Estimated by a model fitted to DFT

Crystal	Theory	Remark	Work of separation [J/m2]
P4/mmm FePt(101) on I4/mmm K2MgH4(001)	surrogate r2SCAN+rVV10	this method failed a lab check: work of separation	0.45
GaAs (110) [F-43m] on an YOF (0001) [R-3m] substrate	surrogate r2SCAN+rVV10	-	0.24